ML-r2SCAN+U and HSE06 gives F<sub>6</sub>HfNi [No. 148] a static dielectric constant κ of 5.33.
ML-r²SCAN predicts that BMgPd<sub>3</sub> [No. 8] has a formation enthalpy of -0.43 eV/atom.
ML-r2SCAN+rVV10 with HSE06 band edges predicts that the ZrSiTe/single-layer BiOI contact (remark: this method failed a lab check) has a Schottky barrier height for electrons of 0.10 eV.
ML-r²SCAN predicts that Ag<sub>4</sub>AlPd<sub>3</sub>Sc<sub>4</sub> [No. 166] has a modulus of rigidity (G) of 30.1 GPa.
ML-r2SCAN+rVV10 gives hexagonal C (0001) grown on tetragonal AlGaAs<sub>2</sub> (112) [zincblende (110)] (remark: this method failed a lab check) an ideal work of separation of 0.23 J m-2.
ML-r²SCAN gives CuSb<sub>2</sub>Se<sub>4</sub>W [No. 14] a modulus of rigidity (G) of 18.2 GPa.
ML-r2SCAN+rVV10 predicts that CoHfK [No. 216] has a static dielectric constant κ of 16.8.
an ML model of the study of a defect (r2SCAN, against HSE06's band edges) gives an Al<sub>Si</sub> center in CdNa<sub>2</sub>S<sub>3</sub>SiTe [No. 8] (remark: further charges may be stable) a defect formation energy for a midgap Fermi level, minimized over the allowed atomic chemical potentials of 0.12 eV.
ML-r2SCAN+rVV10 gives amorphous Ta49La38Si8Nb5 oxide (remark: a learned potential made the glass) a Young's modulus (Y) of 83 GPa.
ML-r²SCAN gives BaO<sub>6</sub>Sb<sub>2</sub> [No. 162] a static dielectric constant κ of 9.3.
ML-r²SCAN predicts that CdCu<sub>3</sub>Hf<sub>4</sub>O<sub>12</sub> [No. 204] has an effective mass (holes) of 4.4 m0.
ML-r2SCAN+rVV10 with HSE06 band edges gives a tetragonal ZrS (001) contact on cubic InAs (110) (remark: this method failed a lab check) a Schottky barrier height for electrons of -0.42 eV.
ML-HSE06 gives TlH2F [Pmmn] a predicted band gap E<sub>g</sub> of 3.44 eV.
ML-r²SCAN predicts that Ba<sub>4</sub>O<sub>6</sub>Zr [No. 139] has a modulus of rigidity (G) of 43.2 GPa.
ML-LDA predicts that a (212)-oriented surface of C<sub>4</sub>Co [No. 47] has a vacuum work function of 4.95 eV.
ML-r²SCAN gives ScTa/amorphous Al<sub>2</sub>O<sub>3</sub> (remark: a learned potential made the glass) an unrelaxed work of separation of 3.99 J m-2.
ML-r²SCAN predicts that a (100)-oriented surface of BaBiNaO<sub>6</sub>W [No. 216] has a surface energy of 0.60 J m-2.
ML-r2SCAN+rVV10 gives amorphous Si<sub>37</sub>C<sub>35</sub>Au<sub>28</sub> (ρ = 2.045 g/cm³) (remark: a learned potential made the glass) a formation energy per atom of 0.25 eV/atom.
ML-r2SCAN+rVV10 gives amorphous ZrO<sub>2</sub>–Al<sub>2</sub>O<sub>3</sub>–Y<sub>2</sub>O<sub>3</sub> (60.1 mol% ZrO<sub>2</sub>, 23.1 mol% Al<sub>2</sub>O<sub>3</sub>, 16.8 mol% Y<sub>2</sub>O<sub>3</sub>) (remark: a learned potential made the glass) a ρ of 4.78 g/cc.
ML-r2SCAN+rVV10 with HSE06 band edges gives the Cd (10-10)/single-layer MoSSe (S side down) contact (remark: this method failed a lab check) a Schottky barrier height for electrons of 0.27 eV.
ML-r²SCAN gives ZrIr3 on β-Ga2O3(001) a γ<sub>int</sub> of 0.89 J m-2.
ML-r2SCAN+rVV10 predicts that a V<sub>S</sub><sup>×</sup> center in Pd<sub>2</sub>STe<sub>3</sub> [No. 1] (S-rich limit) has a formation enthalpy of 1.59 eV.
ML-r2SCAN+rVV10 with HSE06 band edges gives a tetragonal MoSi<sub>2</sub> (001) contact on tetragonal NaMgAs (001) (remark: this method failed a lab check) a Schottky barrier height for electrons of 1.07 eV.
ML-HSE06 + spin-orbit coupling predicts that In0.1875Al0.25Ga0.5625As0.3125Sb0.6875/AlAs on GaAs0.25Sb0.75(001) (remark: this method failed a lab check) has a ΔE<sub>v</sub> (In<sub>0.1875</sub>Al<sub>0.25</sub>Ga<sub>0.5625</sub>As<sub>0.3125</sub>Sb<sub>0.6875</sub> relative to AlAs) of 0.77 eV.